# Output of a DFT surrogate for known or invented materials

When vanadium (110)/Ta-terminated ditantalum nitride (10−11) (ε-Fe2N structure) is calculated with ML-r2SCAN+rVV10, the separation between the metal and substrate slabs is 1.56 Å.
We ran ML-r2SCAN+rVV10 on cadmium (0001)/magnesium oxide (001) (rock salt structure) and found that its separation between the metal and substrate slabs is 3.13 Å.
When niobium (110)/magnesium oxide (110) (rock salt structure) is calculated with ML-r2SCAN+rVV10, the separation between the metal and substrate slabs is 2.24 Å.
When iron (110)/lanthanum oxyorthosilicate (100) (X1 oxyorthosilicate structure) is calculated with ML-r2SCAN+rVV10, the separation between the metal and substrate slabs is 2.05 Å.